| Crystal | Space group | System | Method | Remark | Trap level Et − Ev (0/−1) [eV] |
|---|---|---|---|---|---|
| PbCrPuO6 | P-31c | interstitial H | ML-HSE06 hybrid DFT | further charges may be stable | 1.9 |
| rhombohedral Al4C3 | R-3m | Si_Al center | ML-HSE06 hybrid DFT | further charges may be stable | 2.3 |
| PbCuF4 | I4/mcm | interstitial F | ML-r²SCAN with HSE06 band edges | further charges may be stable | 1.2 |
| cubic ZnBe3Te4 | P-43m | Li_Zn center | ML-DD-RSH-CAM | further charges may be stable | 0.1 |
| rhombohedral AgInO2 | R-3m | Mg_In center | ML-DD-RSH-CAM | further charges may be stable | 0.6 |
| monoclinic Sc2S3 | C2/m | Ga_Sc center | ML-r²SCAN with HSE06 band edges | further charges may be stable | 2.2 |
| monoclinic Si2Se3S | Cm | Al_Si center | ML-HSE06 hybrid DFT | further charges may be stable | 0.7 |
| tetragonal Ga2GeS | I-42d | Ge_S center | ML-r²SCAN with HSE06 band edges | further charges may be stable | 0.3 |